Q: What does ML-r2SCAN+rVV10 give for CuZn(110) on top of BaO(110) (remark: this method failed a lab check)?
A: The work of separation is 1.12 J m-2.

Task: estimate the ML-r²SCAN result for tetragonal HfVCN [I4/mmm, tetragonal] (remark: without LO-TO splitting).
Answer: highest Γ-point phonon frequency 697 1/cm